Surrogate-model predictions

ML-estimated r²SCAN+rVV10 predicts that RuAl(111)/ThNi₂(101̄0) has a work of separation of 5.45 J/m².
ML-estimated r²SCAN+rVV10 gives LaSb(100)/Pd₃Sn(100) a work of separation of 2.44 J/m².
ML-estimated r²SCAN+rVV10 predicts that the Hf(0001)–BaO(110) interface (remark: this method failed a lab check: a work of adhesion's change between two substrates) has a work of separation of 2.11 J/m².
ML-estimated r²SCAN+rVV10 gives W₂C(010)/Zr₃AlN(010) a work of separation of 4.64 J/m².
ML-estimated r²SCAN+rVV10 predicts that ScAl₃(110)/MgGeAs₂(110) (remark: this method failed a lab check: work of separation) has a work of separation of 1.64 J/m².
ML-estimated r²SCAN+rVV10 gives Fd-3m LaMg2(111) on Pmmn Ag3Sn(100) a work of separation of 1.97 J/m².
ML-estimated r²SCAN+rVV10 gives Fm-3m Ag(111) on Cmcm CaPtO3(110) (remark: this method failed a lab check: work of separation) a work of separation of 1.91 J/m².
ML-estimated r²SCAN+rVV10 predicts that FePt(101)/hexagonal GaN(101̄0) (remark: this method failed a lab check: work of separation) has a work of separation of 1.87 J/m².
ML-estimated r²SCAN+rVV10 gives BaSnO₃(100)/MgGeP₂(001) a work of separation of 1.77 J/m².
ML-estimated r²SCAN+rVV10 gives Y₂BiO₂(001)/Cu₂ZnSnS₄(001) (remark: this method failed a lab check: work of separation) a work of separation of 3.08 J/m².
ML-estimated r²SCAN+rVV10 gives Bi₃Se₄(0001)/Gd₂BiO₂(103) a work of separation of 0.91 J/m².
ML-estimated r²SCAN+rVV10 gives TaB(010)/ZrRu(110) a work of separation of 5.03 J/m².